Estimated by a model fitted to DFT

* wurtzite GaN, Hf_{Ga}–Na_{Ga}: estimated HSE06 binding energy (positive if they attract) (Fermi level at the conduction band's bottom) 1.09 eV